Surrogate-model predictions

formula & symmetry & system & functional & Eb (Hf_W^{1-} + V_W^{1-} ⇌ (Hf_W–V_W)^{2-}, > 0 is attractive) [eV] \\
\hline
2H-WS2 & #194 & V_W-Hf_W pair & ML-HSE06 & 0.83 \\